Ca2CuZn2P3 in P63/mmc, Al on Zn's site, in the growth that favours it most by ML-r2SCAN with HSE06 band edges (remark: further charges may be stable) → defect formation energy at mid-gap 0.6 eV
SnO2 in P42/mnm, interstitial N by an ML model of the study of a defect (r2SCAN, against HSE06's band edges) (remark: further charges may be stable) → formation energy of the defect with the Fermi level at mid-gap, under growth conditions that favour it 6.0 eV
rhombohedral CdGeTe2 in R3m, #160, H interstitial defect (H_{i}) by an ML model of the study of a defect (r2SCAN+rVV10, against HSE06's band edges) (remark: further charges may be stable) → formation energy of the defect with the Fermi level at mid-gap, under growth conditions that favour it 1.3 eV
tetragonal lutetium orthotantalate in I41/a, #88, N replacing O (NO), growth conditions most conducive to defect formation by ML-r2SCAN with HSE06 band edges (remark: further charges may be stable) → defect formation energy at mid-gap 1.4 eV
monoclinic Be2Ge2As3P in C2, #5, Al replacing Ge (AlGe), growth conditions most conducive to defect formation by ML-r2SCAN with HSE06 band edges (remark: further charges may be stable) → defect formation energy at mid-gap 0.0 eV
In3GaO6 in R-3, Co on Ga's site, in the growth that favours it most by ML-r2SCAN with HSE06 band edges (remark: further charges may be stable) → defect formation energy at mid-gap 0.4 eV
C18H13BrO2S in P21, H vacancy, in the growth that favours it most by ML-r2SCAN with HSE06 band edges (remark: further charges may be stable) → defect formation energy at mid-gap 1.5 eV
monoclinic Ca3Si2As4 in C2/c, #15, H interstitial defect (H_{i}), growth conditions most conducive to defect formation by ML-r2SCAN+rVV10 with HSE06 band edges (remark: further charges may be stable) → defect formation energy at mid-gap 1.4 eV